A fitted model's guesses for materials that may not exist

With ML-HSE06+SOC, we obtain for CdS0.0625Se0.9375/Al0.9375Ga0.0625As0.75Sb0.25 on GaSb(001) (remark: this method failed a lab check) a conduction band lineup (Al0.9375Ga0.0625As0.75Sb0.25 measured from CdS0.0625Se0.9375) of 0.77 eV.
With ML-HSE06+SOC, we obtain for the interface of GaSb with InSb on CdSe0.6875Te0.3125(110) (remark: this method failed a lab check) a conduction band lineup (InSb measured from GaSb) of 0.05 eV.